Machine-learning estimates, not calculations

Crystal; Functional; Remark; Result
BP (110)/LaGaO3 (100) interface; ML-predicted r²SCAN+rVV10; -; work of separation per unit area 2 J/m2
R-3 Pd20Te7(11-20) on P6/mmm CoSn(20-21); ML-predicted r²SCAN+rVV10; -; work of separation per unit area 2.39 J/m2
CoGe2 (201)/Ta2B (101) interface; ML-predicted r²SCAN+rVV10; -; work of separation per unit area 3.93 J/m2
WN (10-10)/TiSb2 (110) interface; ML-predicted r²SCAN+rVV10; -; work of separation per unit area 1.66 J/m2
NdCd (110)/CdP2 (100) interface; ML-predicted r²SCAN+rVV10; this method failed a lab check: work of separation; work of separation per unit area 1.55 J/m2
NbIr3 (110)/cubic ZnS (110) interface; ML-predicted r²SCAN+rVV10; this method failed a lab check: work of separation; work of separation per unit area 2.5 J/m2
Y2C (0001)/SrO (100) interface; ML-predicted r²SCAN+rVV10; this method failed a lab check: work of separation; work of separation per unit area 0.47 J/m2
I4/mmm WSi2(110) on Fm-3m PtIn2(111); ML-predicted r²SCAN+rVV10; -; work of separation per unit area 2.01 J/m2
TbAs (100)/Sr2Nb5O9 (001) interface; ML-predicted r²SCAN+rVV10; -; work of separation per unit area 1.79 J/m2
Os (0001)/Mo (111) interface; ML-predicted r²SCAN+rVV10; -; work of separation per unit area 5.04 J/m2
F-43m AlSb(100) on Pbcn Rh2S3(100); ML-predicted r²SCAN+rVV10; -; work of separation per unit area 1.97 J/m2
LaS (100)/LaCuO2 (01-12) interface; ML-predicted r²SCAN+rVV10; this method failed a lab check: work of separation; work of separation per unit area 0.93 J/m2
TmMg (100)/ScB2 (0001) interface; ML-predicted r²SCAN+rVV10; -; work of separation per unit area 4.43 J/m2
Ta (110) bonded to Ni2B (112) (CuAl2 structure); ML-predicted r²SCAN+rVV10; this method has passed no lab check, and failed one on pairs that react; interface separation energy 5.06 J/m2
MgSiN2 (010)/YTaO4 (001) interface; ML-predicted r²SCAN+rVV10; -; work of separation per unit area 2.84 J/m2
Pnma SrRuO3(100) on Fm-3m Rh(110); ML-predicted r²SCAN+rVV10; -; work of separation per unit area 2.52 J/m2
Fm-3m ScB12(110) on R32 Ni3Se2(01-12); ML-predicted r²SCAN+rVV10; -; work of separation per unit area 1.65 J/m2
ZrAl3 (001)/LaSF (101) interface; ML-predicted r²SCAN+rVV10; this method failed a lab check: work of separation; work of separation per unit area 1.22 J/m2
P-3m1 SiTe2(10-10) on P21/m TaSe3(10-1); ML-predicted r²SCAN+rVV10; -; work of separation per unit area 0.21 J/m2
Pt (001) bonded to V2C (110) (ζ-Fe2N structure); ML-predicted r²SCAN+rVV10; this method has passed no lab check, and failed one on pairs that react; interface separation energy 5.3 J/m2
TaMoN (001)/RuIn3 (001) interface; ML-predicted r²SCAN+rVV10; this method failed a lab check: work of separation; work of separation per unit area 1.2 J/m2
FePt (100)/Sr2Sn (001) interface; ML-predicted r²SCAN+rVV10; this method failed a lab check: work of separation; work of separation per unit area 2.3 J/m2
ZnIn2Se4 (001)/GaAs (100) interface; ML-predicted r²SCAN+rVV10; -; work of separation per unit area 2.05 J/m2
R-3m Ti8C5(01-12) on Fm-3m HoS(100); ML-predicted r²SCAN+rVV10; -; work of separation per unit area 1.7 J/m2